{"compound": "ZnCaRb2Sb2", "space_group": "P-4m2, No. 115", "method": "ML-r2SCAN with spin–orbit coupling", "valence spin splitting [meV]": 0.25}
{"compound": "HgK2F4", "space_group": "I4/mmm, No. 139", "method": "ML-r2SCAN with spin–orbit coupling", "valence spin splitting [meV]": 0.00}
{"compound": "KMnSbBr6", "space_group": "P312", "method": "ML-r2SCAN with spin–orbit coupling", "valence spin splitting [meV]": 37.73}
{"compound": "GaBi3Se6", "space_group": "Cmc2_1, No. 36", "method": "ML-r2SCAN with spin–orbit coupling", "valence spin splitting [meV]": 30.46}
{"compound": "USrON2", "space_group": "P4/mmm, No. 123", "method": "ML-r2SCAN with spin–orbit coupling", "valence spin splitting [meV]": 0.00}
{"compound": "RhBiF6", "space_group": "Fm-3m, No. 225", "method": "ML-r2SCAN with spin–orbit coupling", "valence spin splitting [meV]": 0.00}
{"compound": "N2H8MgF4", "space_group": "P2_1/c, No. 14", "method": "ML-r2SCAN with spin–orbit coupling", "valence spin splitting [meV]": 0.00}
{"compound": "B4H3NaI2N2", "space_group": "P2_12_12_1, No. 19", "method": "ML-r2SCAN with spin–orbit coupling", "valence spin splitting [meV]": 3.26}
{"compound": "CdAs2O6 (cadmium metaarsenate)", "space_group": "P2_12_12_1, No. 19", "method": "ML-r2SCAN with spin–orbit coupling", "valence spin splitting [meV]": 0.40}
{"compound": "Cs2RbLaF6", "space_group": "P21/c", "method": "ML-r2SCAN with spin–orbit coupling", "valence spin splitting [meV]": 0.00}
{"compound": "Si20H30N8O8", "space_group": "P31c, No. 159", "method": "ML-r2SCAN with spin–orbit coupling", "valence spin splitting [meV]": 0.00}
{"compound": "Fr2CuRhBr6", "space_group": "P-3m1", "method": "ML-r2SCAN with spin–orbit coupling", "valence spin splitting [meV]": 0.00}
{"compound": "HfZrP2S9", "space_group": "Pca21", "method": "ML-r2SCAN with spin–orbit coupling", "valence spin splitting [meV]": 0.13}
{"compound": "Cs2Rb3NaF6", "space_group": "C2/m", "method": "ML-r2SCAN with spin–orbit coupling", "valence spin splitting [meV]": 0.00}
{"compound": "SrLaNaS3", "space_group": "Pnma", "method": "ML-r2SCAN with spin–orbit coupling", "valence spin splitting [meV]": 0.00}
{"compound": "Y3Sr6Sb3TeO21", "space_group": "P2_1/c, No. 14", "method": "ML-r2SCAN with spin–orbit coupling", "valence spin splitting [meV]": 0.00}
{"compound": "F4H3N3", "space_group": "Pc, No. 7", "method": "ML-r2SCAN with spin–orbit coupling", "valence spin splitting [meV]": 0.03}
{"compound": "AlS (aluminum monosulfide)", "space_group": "Pnnm, No. 58", "method": "ML-r2SCAN with spin–orbit coupling", "valence spin splitting [meV]": 0.00}
{"compound": "TiTl3SF8", "space_group": "I4/mcm", "method": "ML-r2SCAN with spin–orbit coupling", "valence spin splitting [meV]": 0.00}
{"compound": "K2Rb8ZrPo4Pd3", "space_group": "P2/c, No. 13", "method": "ML-r2SCAN with spin–orbit coupling", "valence spin splitting [meV]": 0.00}
{"compound": "BiSrO2I", "space_group": "Cmcm, No. 63", "method": "ML-r2SCAN with spin–orbit coupling", "valence spin splitting [meV]": 0.00}
{"compound": "Rb2Al2Si3O10", "space_group": "Fdd2", "method": "ML-r2SCAN with spin–orbit coupling", "valence spin splitting [meV]": 0.08}
{"compound": "ZrY2O5", "space_group": "Pnma, No. 62", "method": "ML-r2SCAN with spin–orbit coupling", "valence spin splitting [meV]": 0.00}
{"compound": "SnMgSr2Se5", "space_group": "Cmc2_1, No. 36", "method": "ML-r2SCAN with spin–orbit coupling", "valence spin splitting [meV]": 1.13}
{"compound": "AlTe (aluminum monotelluride)", "space_group": "R-3m, No. 166", "method": "ML-r2SCAN with spin–orbit coupling", "valence spin splitting [meV]": 0.00}
{"compound": "BiAgF4", "space_group": "I41md", "method": "ML-r2SCAN with spin–orbit coupling", "valence spin splitting [meV]": 15.28}
{"compound": "HgRbKBr4", "space_group": "P2_1/m, No. 11", "method": "ML-r2SCAN with spin–orbit coupling", "valence spin splitting [meV]": 0.00}
{"compound": "NbS2O8F", "space_group": "P-3m1, No. 164", "method": "ML-r2SCAN with spin–orbit coupling", "valence spin splitting [meV]": 0.00}
{"compound": "HgSnF4", "space_group": "P-1", "method": "ML-r2SCAN with spin–orbit coupling", "valence spin splitting [meV]": 0.00}
{"compound": "Zn3CeRaTeO5", "space_group": "C2, No. 5", "method": "ML-r2SCAN with spin–orbit coupling", "valence spin splitting [meV]": 10.37}
{"compound": "Rh2SeSCl2", "space_group": "Cm, No. 8", "method": "ML-r2SCAN with spin–orbit coupling", "valence spin splitting [meV]": 18.46}
{"compound": "ZnIF9", "space_group": "P3, No. 143", "method": "ML-r2SCAN with spin–orbit coupling", "valence spin splitting [meV]": 2.00}